chalcopyrite ZnGeN2, Sb incorporated on the Ge sublattice; ML-DD-RSH-CAM (remark: further charges may be stable); transition level below conduction band (+1/0) 0.17 eV
ScPuO3 (#62), native Pu interstitial; ML-r2SCAN with HSE06 band edges (remark: further charges may be stable); transition level below conduction band (+1/0) 0.90 eV
InSiTe3 (#12), I incorporated on the Te sublattice; ML-DFT-HSE06 (remark: further charges may be stable); transition level below conduction band (+1/0) 0.03 eV
Ac2MgHfS6 (#14), Ac-on-S antisite; ML-DD-RSH-CAM (remark: further charges may be stable); transition level below conduction band (+1/0) 0.35 eV
RbSr4AlSb4 (P-3m1), Si on Sb's site; ML-DD-RSH-CAM (remark: further charges may be stable); transition level below conduction band (+1/0) 1.17 eV
Ca2LaNbO6 (#7), Cr incorporated on the Nb sublattice; ML-r2SCAN with HSE06 band edges (remark: further charges may be stable); transition level below conduction band (+1/0) 3.90 eV
Ag2MgSiTe4 (I-42m), Sr on Ag's site; ML-DFT-HSE06 (remark: further charges may be stable); transition level below conduction band (+1/0) 0.04 eV
Sc2Se3 (#70), Zr incorporated on the Sc sublattice; ML-DFT-HSE06 (remark: further charges may be stable); transition level below conduction band (+1/0) 0.01 eV